Surrogate-model predictions

With ML-HSE06 hybrid DFT, we obtain for interstitial N next to interstitial N in monoclinic HfO2 [P21/c] an association energy (positive means attraction) for Fermi level at the host's own trapped hole's level of -1.76 eV.